Estimated by a model fitted to DFT

monoclinic HfO2, nearest-neighbour pair of a single Zr atom replacing Hf and an extra H atom between lattice sites by surrogate HSE06 => binding energy associated with Zr_Hf(0) + H_i(-1) → Zr_Hf–H_i(-1) 0.11 eV
3C-SiC, first-neighbour pair formed by the Be_C substitutional defect and the Cl-on-C substitution by ML-estimated HSE06 => charge-neutral pair binding energy 3.96 eV
quartz (SiO2) (space group P3221), nearest-neighbor pair of a Cr atom at an interstitial site and the Si vacancy by ML-predicted HSE06 => fixed-charge binding energy (q = -1) 6.47 eV
wurtzite GaN, F_N-Sr_Ga pair by ML-estimated HSE06 => binding energy evaluated at the conduction band's bottom 1.27 eV
θ-Al2O3, complex of Nb at an Al site and Si at an Al site by ML-estimated HSE06 => pair binding energy (Nb_Al(-1) + Si_Al(-1) → Nb_Al–Si_Al(-2)) 0.55 eV
β-Ga2O3 (space group C2/m), Ti_Ga-Ti_Ga complex by ML-HSE06 => binding energy (positive if they attract) (Fermi level at the conduction band's bottom) 0 eV
wurtzite AlN, Te_N-Co_i pair by ML-estimated HSE06 => binding energy in the neutral charge state 1.45 eV